Values estimated by a neural network (not calculations)

We ran ML-r2SCAN shifted to the HSE06 gap on NaTa(PO₄)₂ (C2/m) and found that its direct absorption edge (α = 10 μm⁻¹) is 5.49 eV.

We ran ML-r2SCAN shifted to the HSE06 gap on LiLa4BiO8 (Cmmm) and found that its direct absorption edge (α = 10 μm⁻¹) is 4.24 eV.

When Sn3V2O9 (C2/c) is calculated with ML-r2SCAN+U shifted to the HSE06 gap, the direct absorption edge (α = 10 μm⁻¹) is 3.86 eV.

When In2LiMoBr6 (Fm-3m) is calculated with ML-r2SCAN+U+rVV10 shifted to the HSE06 gap, the direct absorption edge (α = 10 μm⁻¹) is 3.57 eV.

When SrB₂Te₂S₆ (P-1) is calculated with ML-r2SCAN+rVV10 shifted to the HSE06 gap, the direct absorption edge (α = 10 μm⁻¹) is 1.60 eV.

We ran ML-r2SCAN shifted to the HSE06 gap on the strontium titanium oxide Sr₅Ti₂O₁₁ (P-1) and found that its direct absorption edge (α = 10 μm⁻¹) is 5.64 eV.

When C₁₄H₁₀Br₃N₅O₄ (P-1) is calculated with ML-r2SCAN+rVV10 shifted to the HSE06 gap, the direct absorption edge (α = 10 μm⁻¹) is 3.51 eV.

When C₈H₂₀N₂O₂S (C2/c) is calculated with ML-r2SCAN+rVV10 shifted to the HSE06 gap, the direct absorption edge (α = 10 μm⁻¹) is 7.92 eV.

When the gold chloride AuCl₇ (P-1) is calculated with ML-r2SCAN+rVV10 shifted to the HSE06 gap, the direct absorption edge (α = 10 μm⁻¹) is 2.85 eV.

We ran ML-r2SCAN shifted to the HSE06 gap on NiMoO₄ (nickel(II) molybdate) (C2/c) and found that its direct absorption edge (α = 10 μm⁻¹) is 4.01 eV.

We ran ML-r2SCAN shifted to the HSE06 gap on KPa(AsO₄)₂ (P-3) and found that its direct absorption edge (α = 10 μm⁻¹) is 5.42 eV.

When the lithium potassium aluminum chloride Li₂KAl₃Cl₁₂ (R-3m) is calculated with ML-r2SCAN shifted to the HSE06 gap, the direct absorption edge (α = 10 μm⁻¹) is 7.66 eV.